Machine-learning estimates, not calculations

According to ML-estimated r2SCAN+rVV10, Fm-3m LaH<sub>2</sub>(110) on Pnma Sb<sub>2</sub>S<sub>3</sub>(100) (remark: this method failed a lab check: work of separation) has a work of separation of 2.05 J/m².

According to ML-estimated r2SCAN+rVV10, Fd-3m YRh<sub>2</sub>(110) on P6<sub>3</sub>/mmc Ta<sub>3</sub>AlC<sub>2</sub>(0001) has a work of separation of 4.76 J/m².

At the ML-estimated r2SCAN+rVV10 level, F-43m ZnTe(100) on Fm-3m LiF(100) shows a work of separation of 0.27 J/m².

At the ML-estimated r2SCAN+rVV10 level, Pnma SnSe(100) on P4<sub>2</sub>/mnm GeO<sub>2</sub>(100) shows a work of separation of 0.33 J/m².

At the ML-estimated r2SCAN+rVV10 level, P6<sub>3</sub>/mmc Ti<sub>3</sub>AlC<sub>2</sub>(0001) on P312 SrGeTeO<sub>6</sub>(11-20) (remark: this method failed a lab check: work of separation) shows a work of separation of 5.38 J/m².

At the ML-estimated r2SCAN+rVV10 level, Pm-3n Cr<sub>3</sub>Si(110) on Cmc2<sub>1</sub> Ag<sub>2</sub>GeS<sub>3</sub>(100) (remark: this method failed a lab check: work of separation) shows a work of separation of 3.05 J/m².

At the ML-estimated r2SCAN+rVV10 level, P6<sub>3</sub>/mmc Co(0001) on P6<sub>2</sub>22 NbSi<sub>2</sub>(10-10) shows a work of separation of 4.11 J/m².

At the ML-estimated r2SCAN+rVV10 level, Pm-3m Ni<sub>3</sub>Ge(110) on P4/mbm Hf<sub>3</sub>Si<sub>2</sub>(110) shows a work of separation of 5.52 J/m².

According to ML-estimated r2SCAN+rVV10, P6<sub>3</sub>/mmc Ti<sub>2</sub>GaC(0001) on P6<sub>3</sub>/mmc K<sub>3</sub>Bi(10-10) (remark: this method failed a lab check: work of separation) has a work of separation of 1.08 J/m².

According to ML-estimated r2SCAN+rVV10, the Sr-ended SrVO<sub>3</sub>(001)–Be(0001) interface (remark: this method has passed no lab check, and failed one on pairs that react) has a work of separation of 1.09 J/m².

At the ML-estimated r2SCAN+rVV10 level, Pm-3m NdZn(100) on Fm-3m Cu(111) shows a work of separation of 2.56 J/m².

At the ML-estimated r2SCAN+rVV10 level, Cmce KO(110) on Fm-3m SrF<sub>2</sub>(110) shows a work of separation of 0.51 J/m².

According to ML-estimated r2SCAN+rVV10, P2/c ScTaO<sub>4</sub>(110) on P3<sub>1</sub>21 GeO<sub>2</sub>(10-10) has a work of separation of 1.79 J/m².

At the ML-estimated r2SCAN+rVV10 level, Pn-3m Cu<sub>2</sub>O(111) on P6<sub>3</sub>/mmc InSe(0001) shows a work of separation of 0.61 J/m².

According to ML-estimated r2SCAN+rVV10, R-3m RbLuSe<sub>2</sub>(10-14) on Fd-3m C(111) has a work of separation of 1.11 J/m².

According to ML-estimated r2SCAN+rVV10, P4<sub>2</sub>/mnm MoO<sub>2</sub>(101) on P4/nmm LaCuOSe(100) (remark: this method failed a lab check: work of separation) has a work of separation of 1.45 J/m².

At the ML-estimated r2SCAN+rVV10 level, Fm-3m Cu(111) on Pbcn W2C(101) shows a work of separation of 3.59 J/m².

According to ML-estimated r2SCAN+rVV10, Pm-3m ErMg(100) on I-4 ZnAl<sub>2</sub>Se<sub>4</sub>(001) (remark: this method failed a lab check: work of separation) has a work of separation of 2.49 J/m².

According to ML-estimated r2SCAN+rVV10, P6<sub>3</sub>/mmc Hf(0001) on Pm-3m BaSnO<sub>3</sub>(110) (remark: this method failed a lab check: work of separation) has a work of separation of 4.02 J/m².

According to ML-estimated r2SCAN+rVV10, P4/nmm InBi(001) on Fm-3m Au(111) has a work of separation of 1.04 J/m².

At the ML-estimated r2SCAN+rVV10 level, Fm-3m BaSe(100) on Fm-3m PbTe(110) shows a work of separation of 0.44 J/m².

At the ML-estimated r2SCAN+rVV10 level, the Pm-3m YB6(110)/Fm-3m Rb2PtCl6(110) interface (remark: this method failed a lab check: work of separation) shows a work of separation of 0.76 J/m².

At the ML-estimated r2SCAN+rVV10 level, Pm-3m MgPd(111) on I-4 Ni3P(110) shows a work of separation of 2.65 J/m².

According to ML-estimated r2SCAN+rVV10, Fd-3m Ti<sub>2</sub>C(100) on Pm-3m SrMg(100) has a work of separation of 1.87 J/m².

According to ML-estimated r2SCAN+rVV10, Pm-3m LuPd(100) on R-3m MoB2(10-14) has a work of separation of 3.4 J/m².

According to ML-estimated r2SCAN+rVV10, the Sc-ended ScB<sub>2</sub>(0001)–Ce(001) interface (remark: this method has passed no lab check, and failed one on pairs that react) has a work of separation of 2.06 J/m².

At the ML-estimated r2SCAN+rVV10 level, Pm-3n Mo<sub>3</sub>Si(110) on Fm-3m BaF<sub>2</sub>(110) (remark: this method failed a lab check: work of separation) shows a work of separation of 1.12 J/m².

At the ML-estimated r2SCAN+rVV10 level, F-43m TmNiSb(100) on Fm-3m AgCl(100) shows a work of separation of 1.44 J/m².

At the ML-estimated r2SCAN+rVV10 level, R-3m RbSmSe<sub>2</sub>(0001) on F-43m GaP(111)B shows a work of separation of 0.51 J/m².

At the ML-estimated r2SCAN+rVV10 level, Fm-3m ZrB<sub>12</sub>(100) on P6<sub>3</sub>mc InN(10-10) (remark: this method failed a lab check: work of separation) shows a work of separation of 2.33 J/m².

At the ML-estimated r2SCAN+rVV10 level, I4/mmm Rb2HgO2(101) on Cmm2 V2MoO8(010) shows a work of separation of 0.46 J/m².

According to ML-estimated r2SCAN+rVV10, P6<sub>3</sub>/mmc Zr<sub>3</sub>Al<sub>3</sub>C<sub>5</sub>(0001) on Im-3m Nb(110) has a work of separation of 3.14 J/m².